## Ti₅Sn₃ in contact with cadmium telluride (001)
ML-r²SCAN with HSE06 band edges results
remark: this method failed a lab check
electron barrier: 0.34 eV

## K₂LaCeTe₄ in P2/m
ML-HSE06 results
estimated band gap: 2.54 eV